Estimates from a network trained on simulations for real and hypothetical materials.

## silver niobate/BaxCa1−xSnO3 (x = 0.5) heterojunction, coherently strained to (001)-oriented SrTiO3
an ML model of a dielectric-dependent hybrid with spin–orbit coupling results
remark: this method failed a lab check
valence band lineup (first layer measured from the second layer): 1.53 eV